Machine-learning estimates, not calculations

According to surrogate r²SCAN+rVV10, a D022 NbGa₃ (001)/body-centered tetragonal In (001) stack has a work of separation of 1.76 J/m². At the surrogate r²SCAN+rVV10 level, a cubic ScSb (100)/rock-salt ErAs (100) stack shows a work of separation of 1.53 J/m². According to surrogate r²SCAN+rVV10, Fd-3m ScNi2(111) on Pbam Ru5Si3(100) has a work of separation of 4.64 J/m². According to surrogate r²SCAN+rVV10, In (101)/SrVO₃ (110) (remark: this method has passed no lab check, and failed one on pairs that react) has a work of separation of 0.65 J/m². At the surrogate r²SCAN+rVV10 level, a cubic ScS (100)/cubic BAs (110) stack (remark: this method failed a lab check: work of separation) shows a work of separation of 1.24 J/m². At the surrogate r²SCAN+rVV10 level, an α-Pt₂Si (112)/rhombohedral Bi (0001) stack shows a work of separation of 1.19 J/m². According to surrogate r²SCAN+rVV10, I41/amd WB(001) on Fm-3m Li2S(110) (remark: this method failed a lab check: work of separation) has a work of separation of 0.91 J/m². According to surrogate r²SCAN+rVV10, a cubic PtSn₂ (110)/AlB2-type YSi₂ (10-11) stack has a work of separation of 1.35 J/m². At the surrogate r²SCAN+rVV10 level, a cubic SrZrO₃ (110)/tetragonal AgAlSe₂ (101) stack shows a work of separation of 1.13 J/m². At the surrogate r²SCAN+rVV10 level, P63/mcm Y5Si3(10-10) on Fm-3m SnF3(110) (remark: this method failed a lab check: work of separation) shows a work of separation of 3 J/m². According to surrogate r²SCAN+rVV10, C2/c ZrMo2O8(001) on F-43m InSb(110) has a work of separation of 0.4 J/m². According to surrogate r²SCAN+rVV10, P6/mmm YGa2(0001) on P63/mmc YSF(0001) (remark: this method failed a lab check: work of separation) has a work of separation of 1.52 J/m². According to surrogate r²SCAN+rVV10, I-42d CuGaTe2(110) on Pnnm In4Se3(010) has a work of separation of 0.4 J/m². At the surrogate r²SCAN+rVV10 level, a rutile RuO₂ (100)/cubic BaS (100) stack (remark: this method failed a lab check: work of separation) shows a work of separation of 0.94 J/m². According to surrogate r²SCAN+rVV10, C2/m HgCdO2(11-1) on Fm-3m RbBr(100) has a work of separation of 0.44 J/m². At the surrogate r²SCAN+rVV10 level, a tetragonal Zr₂Ni (101)/rhombohedral RbHoSe₂ (10-11) stack (remark: this method failed a lab check: work of separation) shows a work of separation of 1.24 J/m². According to surrogate r²SCAN+rVV10, Ccce AuSn4(110) on Pm-3m BaSnO3(100) (remark: this method failed a lab check: work of separation) has a work of separation of 1.18 J/m². According to surrogate r²SCAN+rVV10, F-43m AlP(110) on Fm-3m LiI(100) has a work of separation of 0.33 J/m². At the surrogate r²SCAN+rVV10 level, CuPd (110)/WSi₂ (110) (remark: this method has passed no lab check, and failed one on pairs that react) shows a work of separation of 3.88 J/m². At the surrogate r²SCAN+rVV10 level, a monoclinic ZnWO₄ (110)/c-BN (110) stack shows a work of separation of 0.85 J/m². According to surrogate r²SCAN+rVV10, a cubic PbTiO₃ (100)/tetragonal Cu₂S (101) stack has a work of separation of 0.67 J/m². According to surrogate r²SCAN+rVV10, a tetragonal CuAu (110)/cubic GaAs (110) stack (remark: this method failed a lab check: work of separation) has a work of separation of 1.44 J/m². At the surrogate r²SCAN+rVV10 level, a monoclinic MoO₂ (010)/cubic ScAl₃ (111) stack shows a work of separation of 2.72 J/m². According to surrogate r²SCAN+rVV10, a rhombohedral Ti₈C₅ (01-12)/L10 NbIr (110) stack has a work of separation of 4.25 J/m².